Compound  Space group  System  Method  Remark  Result
NaLiBaRuSi  P4/nmm  -  ML-r²SCAN  -  estimated band gap 0.0 eV
Fr2MoOCl5  I4mm  -  ML-r2SCAN+U and HSE06  -  static permittivity 5.7
Cs2PtGe3  P-62m  -  ML-HSE06  -  estimated band gap 0.2 eV
NiO(100) contacted by IrO2(101)  -  -  ML-r2SCAN+rVV10 with HSE06 band edges  this method failed a lab check  electron barrier 2.7 eV
TlPrS2  R-3m  -  ML-r2SCAN and r2SCAN+rVV10  -  electronic permittivity 6.7
Sr2CuNi2O5  Cc  -  ML-r2SCAN+U  -  bulk modulus 111 GPa
GaAs/GaP heterojunction (substrate: Al0.625Ga0.375As(001))  -  -  ML-HSE06 with spin–orbit coupling  this method failed a lab check  electron barrier from the first layer into the second 0.0 eV
Sc3Ga5O12(110)  Ia-3d  -  ML-RPBE  -  adsorption energy of O by RPBE 1.5 eV
NiP on AlGaN2(0001)  -  -  ML-r2SCAN with HSE06 band edges  this method failed a lab check  electron barrier 1.8 eV
YErH2SO  P-1  -  ML-HSE06  4f levels left out  estimated band gap 3.5 eV
amorphous SiO2/HfO2 with an oxide layer of 75% Ra and 25% Gd  -  -  ML-r²SCAN  a learned potential made the glass; this method failed a lab check; the HfO2 is largely crystalline  threshold shift -0.97 V
Ba2MnZrS6  P2_1/c  -  ML-r²SCAN  -  estimated band gap 0.5 eV
Li4TiMn3As4O20  P2/m  -  ML-HSE06  -  electronic permittivity 3.8
monolayer GeSe on RhTe2  -  -  ML-r2SCAN+rVV10  -  unrelaxed work of separation 0.4 J/m²
YBO3  R3m  -  ML-G0W0 with spin-orbit coupling  -  estimated band gap 7.5 eV
ordered ZnTe0.5Se0.5  R3m  substitutional Li impurity at the Zn site (Li_Zn)  ML-HSE06  further charges may be stable  transition level above valence band (0/-1) 0.0 eV